# Learned estimates of DFT results for materials that may not exist (not first-principles results)

With ML-r2SCAN+U, we obtain for Na₄Ti₈ZnCu₂Pd₃O₂₆ in P3m1 a bulk modulus of 150 GPa.

Calculations on Si₃₇B₄₁C₁₀H₁₂ glass (2.983 g/cc) with ML-r2SCAN+rVV10 (remark: a learned potential made the glass) yield a formation energy E_f of 0.3 eV/atom.

Calculations on AgTiReO₆ in C2/c (at T = 300 K) with ML-r²SCAN yield a lattice thermal conductivity without isotope scattering of 1.7 W/m·K.

Calculations on Li₃SmSb₂ in P3̄m1 with ML-r²SCAN yield a bulk modulus of 46 GPa.

Calculations on ordered BiSbTe₂.₅Se₀.₂₅S₀.₂₅ in P1̄ with ML-r²SCAN yield a G of 12 GPa.

With ML-HSE, we obtain for Se on Hg's site in MgHgSe2 in I-42d (remark: further charges may be stable) a (1+/0) charge transition level above the VBM of 0.6 eV.

With ML-r2SCAN with HSE06's shift, we obtain for Ge₁₉S₄₈Te₃₃ glass (remark: a learned potential made the glass; this method failed a lab check) a predicted Eg (Tauc) of 1.1 eV.

With ML-BEEF-vdW, on RPBE's structures, we obtain for the (212) surface of Re3Co4Al in P4/mmm an E_ads(S) from BEEF-vdW of -2.5 eV.

Calculations on Ca0.5Pb0.5Zr0.5Hf0.5O3/Ba0.5Pb0.5TiO3 on GdScO3(001) with an ML model of a dielectric-dependent hybrid+SOC (remark: this method failed a lab check) yield a barrier height for electrons going from Ca₀.₅Pb₀.₅Zr₀.₅Hf₀.₅O₃ to Ba₀.₅Pb₀.₅TiO₃ of -2.1 eV.

With ML-r2SCAN+rVV10, we obtain for amorphous Ni oxynitride with 61% N (remark: a learned potential made the glass) a ρ of 6.1 g/cc.

With ML-HSE06+SOC, we obtain for a GaP/In₀.₀₆₂₅Al₀.₉₃₇₅As₀.₁₂₅P₀.₈₇₅ heterostructure, strained to GaAs₀.₂₅P₀.₇₅ (001) (remark: this method failed a lab check) a barrier height for electrons going from GaP to In₀.₀₆₂₅Al₀.₉₃₇₅As₀.₁₂₅P₀.₈₇₅ of -0.5 eV.

Calculations on a GaN/InₓAl₁₋ₓN (x = 0.0625) heterostructure, strained to Al₀.₁₈₇₅Ga₀.₈₁₂₅N (0001) with ML-HSE06+SOC (remark: this method failed a lab check) yield a barrier height for electrons going from GaN to In₀.₀₆₂₅Al₀.₉₃₇₅N of 1.0 eV.

Calculations on amorphous Hf51Ta26Mo23 oxide with ML-r2SCAN with HSE06's shift (remark: a learned potential made the glass; this method failed a lab check) yield a predicted Eg (Tauc) of 4.1 eV.

Calculations on SrMnHf₂O₇ in C2 with ML-r2SCAN+U yield a G of 84 GPa.

Calculations on Li on Mg's site in Ag2MgGeS4 in I-4 with ML-r2SCAN with HSE06 band edges (remark: further charges may be stable) yield a (0/1-) charge transition level above the VBM of 0.3 eV.

With ML-r²SCAN, we obtain for the a-ZrO₂–crystalline Ni₃Ir interface, interfacial oxygen 4.5 nm⁻² (remark: a learned potential made the glass) an unrelaxed interfacial separation energy per unit area of 2.2 J/m².